compound; space group; theory; result
triclinic Hf2IrRuO8; P1, triclinic; ML-r2SCAN+U; Poisson ratio 0.320
orthorhombic MgRePt3; Cmcm, orthorhombic; ML-r2SCAN; interband ε2 (2 eV) 28.1
monoclinic Ba6P2NO; P2_1/c, monoclinic; ML-r2SCAN+rVV10; highest plasma frequency 1.52 eV
trigonal Th2Fe9Si; P3m1, trigonal; ML-r2SCAN; unscreened plasma energy of free electrons 2.28 eV